Estimates, from a fitted model

# ML-estimated Debye temperature θ_D [kelvins]; ML-estimated enthalpy of formation [eV/atom]; ML-estimated thermal conductivity [W/(cm K)]
Rb2Mo2Br, 147 -0.46 0.055
PrCu4P2, 335 -0.58 0.154
K4V6S3O24, 367 -2.21 0.0209
AgNiAsS4, 245 -0.27 0.0090
SrPdGe, 224 -0.77 0.144
La2MnSi4Pd13, 260 -0.76 0.138
MoPd8, 305 -0.08 0.258
Al2Cs3I9, 96.3 -1.31 0.00387
GeSrTl, 173 -0.44 0.074
Eu0.1Dy0.9 (Im-3m), 152 -0.02 0.051
Co2Te3N0.05O7.95, 274 -1.21 0.0168
TbGaPd2, 228 -0.88 0.189
Mg0.05Au0.95, 165 -0.04 1.36
Rb0.04Li0.96F, 639 -3.20 0.067
YCuGe, 351 -0.70 0.106
Ca3Er2Ge3O12, 463 -3.02 0.0391